# Learned estimates of DFT results for materials that may not exist (not simulated directly)

GeSe(100) [Pnma] covered by Pd₃S(001) [Cmcm]
functional: ML-r2SCAN+rVV10 with HSE06 band edges
remark: this method failed a lab check
Schottky barrier Φ_n: 0.70 eV

WS₂(0001) [P6₃/mmc] covered by Ru₄Si₃(001) [Pnma]
functional: ML-r2SCAN+rVV10 with HSE06 band edges
remark: this method failed a lab check
Schottky barrier Φ_n: 0.60 eV

LiBr(110) [Fm-3m] covered by ZrTe₂(0001) [P-3m1]
functional: ML-r2SCAN+rVV10 with HSE06 band edges
remark: this method failed a lab check
Schottky barrier Φ_n: 3.91 eV

CuAlSe₂(110) [I-42d] covered by Th(100) [Fm-3m]
functional: ML-r2SCAN+rVV10 with HSE06 band edges
remark: this method failed a lab check
Schottky barrier Φ_n: 0.68 eV

Al₄CO₄(110) [Cmc2₁] covered by Sc₂C(10-10) [P-3m1]
functional: ML-r2SCAN+rVV10 with HSE06 band edges
remark: this method failed a lab check
Schottky barrier Φ_n: 1.63 eV

P63/m Ti3Se4(10-10) on I-42m Cu2CdSnTe4(001)
functional: ML-r2SCAN+rVV10 with HSE06 band edges
remark: this method failed a lab check
Schottky barrier Φ_n: 0.17 eV

LiI(110) [Fm-3m] covered by Al(110) [Fm-3m]
functional: ML-r2SCAN+rVV10 with HSE06 band edges
remark: this method failed a lab check
Schottky barrier Φ_n: 2.47 eV

SrN₂O₆(111) [Pa-3] covered by V₂GaC(0001) [P6₃/mmc]
functional: ML-r2SCAN+rVV10 with HSE06 band edges
remark: this method failed a lab check
Schottky barrier Φ_n: 1.00 eV